ML-DFT-r2SCAN predicts that a (112) slab of Au3Ir5V24 in C222 has a specific surface energy of 2.91 J/m².
ML-DFT-r2SCAN gives the (01-12) surface of TiRhSb in R3m a specific surface energy of 1.66 J/m².
ML-DFT-r2SCAN predicts that a (100) slab of NiSc2Si3 in P2_1/m has a specific surface energy of 1.46 J/m².
ML-DFT-r2SCAN predicts that a (21-31) slab of AgYGe in P-62m has a specific surface energy of 1.33 J/m².
ML-DFT-r2SCAN predicts that a (041) slab of Ag5BaSi3 in Cmcm has a specific surface energy of 0.81 J/m².
ML-r²SCAN+rVV10 gives a (100) slab of In2CdSe2S2 in F-43m a specific surface energy of 0.54 J/m².
ML-DFT-r2SCAN predicts that a (10-10) slab of SnNb3N2 in P6_3/mmc has a specific surface energy of 1.36 J/m².
ML-DFT-r2SCAN gives a (010) slab of NpAsS5 in C2/c a specific surface energy of 0.10 J/m².